Estimated by a model fitted to DFT

Calculations on a Sn atom occupying an Al site next to a vacant Al site in θ-Al2O3 with ML-predicted HSE06 yield a pair binding energy at total charge -2 of 1.64 eV.

With ML-predicted HSE06, we obtain for Ti on Hf's site next to interstitial Ni in baddeleyite-type HfO2 a binding energy of the complex formed via Ti_Hf(0) + Ni_i(+1) → Ti_Hf–Ni_i(+1) of 0.41 eV.